# Neural-network predictions (not first-principles results)

Sc2Nb2Zn17Ga17 [P1, #1] by ML-r2SCAN meta-GGA => bulk modulus K 91 GPa